* monoclinic Na₂MgAg₂HgTe₄ (P2₁/c): ML-r2SCAN+rVV10 predicted least direct gap with spin-orbit coupling 0.75 eV